According to ML-r2SCAN+rVV10 with HSE06 band edges, P21/m TiS3(001) on P63mc PbI2(0001) [4H polytype] has a ΔE_v (TiS₃ relative to PbI₂) of 0.68 eV.
According to ML-DFT (r2SCAN), Sr₃BP₃ (P4/mmm, No. 123) has an ε_s of 17.0.